Approximate values from a learned model for materials that may not exist (not simulated directly).

K2Sn3Se4 (space group Fddd) was studied in ML-r2SCAN+rVV10 and r2SCAN, where its highest polar longitudinal frequency equals 206 cm-1.
orthorhombic (H$_3$O)HgCl$_3$ (space group Pnma, orthorhombic) was studied in ML-r2SCAN+rVV10 and r2SCAN, where its highest polar longitudinal frequency equals 3477 cm-1.
Within ML-r2SCAN, orthorhombic Mg$_3$VO$_4$ (space group Cmm2, orthorhombic) is found to have a highest polar longitudinal frequency of 706 cm-1.
Sr3OSe3Te (space group R3m) was studied in ML-r2SCAN and r2SCAN+rVV10, where its highest polar longitudinal frequency equals 480 cm-1.